Tl3AgU2Se6 [C2/m, no. 12] / ML-r2SCAN+rVV10 / estimated band gap: 0.40 eV
LaAu4Al [Cmmm, no. 65] / ML-DFT-r2SCAN / estimated band gap: 0.00 eV
MnSb4Ni4 [F-43m, no. 216] / ML-DFT-r2SCAN / estimated band gap: 0.00 eV
MgZr7Ta8C16 [P-1, no. 2] / ML-DFT-r2SCAN / estimated band gap: 0.00 eV